# Neural-network predictions for real and hypothetical materials

| Crystal | Symmetry | System | Method | Remark | Result |
|---|---|---|---|---|---|
| Ba8Ca23NiO32 | Pmmm | - | ML-r²SCAN | - | shear modulus G 61 GPa |
| Pb deposited on H-terminated diamond(110) | - | - | ML-r2SCAN with HSE06 band edges | this method failed a lab check | n-type SBH 4.91 eV |
| tetragonal GdGaAs | #139 | (001) slab | ML-r²SCAN | - | DFT-r2SCAN adsorption energy of atomic hydrogen 0.11 eV |
| GdAlO3(100) [Pnma]/SiO2(001) [P43212] interface | - | - | ML-r2SCAN+rVV10 | this method failed a lab check | work per unit area to separate the interface into two free surfaces 2.71 J/m^2 |
| Mg2La on ZnO(0001) | - | - | ML-r²SCAN | - | areal energy density of the interface -6.99 J/m^2 |
| V8Pt | I4/mmm | - | ML-r²SCAN | - | shear modulus G 66 GPa |
| hexagonal Ga8Fe9IrO27 | #194 | - | ML-HSE | - | static dielectric constant 14.4 |
| triclinic C6H6NO8DyS | #2 | - | ML-r2SCAN+rVV10 | - | hole mass 9.6 mₑ |